Task: estimate the ML-r²SCAN+rVV10 result for RbScTe2(10-17) (space group No. 166) (from the bulk band edges).
Answer: IP 3.95 eV

Q: What does ML-r2SCAN give for Mg3Cd9CoAg12Sn3 (space group No. 123)?
A: The modulus of rigidity (G) is 20.9 GPa.

Task: estimate the ML-r2SCAN result for a single molybdenum impurity atom in elemental manganese (space group No. 213).
Answer: solution energy relative to the elemental solute 0.25 eV

Q: What does ML-RPBE give for the (10-12) surface of CrP (space group P-6m2)?
A: The RPBE-calculated hydrogen adsorption energy ΔE_H* is -0.35 eV.